Machine-learning estimates, not calculations

{"formula": "Pm-3m TaIr3(111) on Fd-3m YRh2(111)", "xc": "estimated r2SCAN+rVV10", "interfacial work of separation [J/m²]": 4.22}
{"formula": "cubic SrPd2 (111) on orthorhombic BaSiO3 (001)", "xc": "estimated r2SCAN+rVV10", "remark": "this method failed a lab check: work of separation", "interfacial work of separation [J/m²]": 0.87}
{"formula": "Fm-3m HoS(100) on P-3m1 Ho2O2Se(01-11)", "xc": "estimated r2SCAN+rVV10", "remark": "this method failed a lab check: work of separation", "interfacial work of separation [J/m²]": 1.35}
{"formula": "hexagonal NbSe2 (0001) on cubic Ti2C (110)", "xc": "estimated r2SCAN+rVV10", "interfacial work of separation [J/m²]": 2.67}
{"formula": "hexagonal Sc5Si3 (0001) on orthorhombic BaZnOS (011)", "xc": "estimated r2SCAN+rVV10", "remark": "this method failed a lab check: work of separation", "interfacial work of separation [J/m²]": 1.92}
{"formula": "Pnma PtSi(011) on Pm-3m PaIr3(111)", "xc": "estimated r2SCAN+rVV10", "interfacial work of separation [J/m²]": 3.43}
{"formula": "orthorhombic Ba3P4 (010) on rock-salt KH (110)", "xc": "estimated r2SCAN+rVV10", "interfacial work of separation [J/m²]": 0.56}
{"formula": "hexagonal Ti2InN (0001) on orthorhombic VB (010)", "xc": "estimated r2SCAN+rVV10", "interfacial work of separation [J/m²]": 5.7}
{"formula": "η′-Cu6Sn5 (100) on monoclinic TaSe3 (001)", "xc": "estimated r2SCAN+rVV10", "interfacial work of separation [J/m²]": 0.82}
{"formula": "orthorhombic MgTe2O5 (010) on wurtz-stannite Cu2ZnSiS4 (010)", "xc": "estimated r2SCAN+rVV10", "interfacial work of separation [J/m²]": 0.64}
{"formula": "tetragonal ZrH2 (101) on orthorhombic IrGe (011)", "xc": "estimated r2SCAN+rVV10", "interfacial work of separation [J/m²]": 2.71}
{"formula": "Pnma IrGe(011) on P42/mnm TaO2(101)", "xc": "estimated r2SCAN+rVV10", "interfacial work of separation [J/m²]": 2.01}
{"formula": "cubic ScPt (110) on hexagonal Mg (0001)", "xc": "estimated r2SCAN+rVV10", "interfacial work of separation [J/m²]": 1.86}
{"formula": "L21 Co2MnAl (111) on tetragonal Ni2B (101)", "xc": "estimated r2SCAN+rVV10", "interfacial work of separation [J/m²]": 4.57}
{"formula": "hexagonal Mg (0001) on tetragonal Cu2CdGeSe4 (103)", "xc": "estimated r2SCAN+rVV10", "remark": "this method failed a lab check: work of separation", "interfacial work of separation [J/m²]": 0.98}
{"formula": "perovskite PrScO3 (001) on antifluorite K2Te (110)", "xc": "estimated r2SCAN+rVV10", "interfacial work of separation [J/m²]": 0.7}
{"formula": "tetragonal Mo3B2 (100) on tetragonal Nb3Si2 (111)", "xc": "estimated r2SCAN+rVV10", "interfacial work of separation [J/m²]": 4.49}
{"formula": "rock-salt HoS (100) on trigonal Ta2C (0001)", "xc": "estimated r2SCAN+rVV10", "interfacial work of separation [J/m²]": 2.36}
{"formula": "Pt(001) on OsB2(210) (ruthenium diboride structure)", "xc": "estimated r2SCAN+rVV10", "remark": "this method has passed no lab check, and failed one on pairs that react", "interfacial work of separation [J/m²]": 4.09}
{"formula": "cubic CoSi2 (111) on cubic AuZn (100)", "xc": "estimated r2SCAN+rVV10", "interfacial work of separation [J/m²]": 2.54}
{"formula": "orthorhombic Cr3C2 (001) on PbFCl-type LaSF (101)", "xc": "estimated r2SCAN+rVV10", "remark": "this method failed a lab check: work of separation", "interfacial work of separation [J/m²]": 1.71}
{"formula": "cubic PdCu3 (110) on cubic DyH2 (110)", "xc": "estimated r2SCAN+rVV10", "interfacial work of separation [J/m²]": 2.8}
{"formula": "TaN (10-11) [P-62m] on cubic HfO2 (111)", "xc": "estimated r2SCAN+rVV10", "remark": "this method failed a lab check: work of separation", "interfacial work of separation [J/m²]": 1.98}
{"formula": "rock-salt NdSb (100) on α-Pa (101)", "xc": "estimated r2SCAN+rVV10", "interfacial work of separation [J/m²]": 2}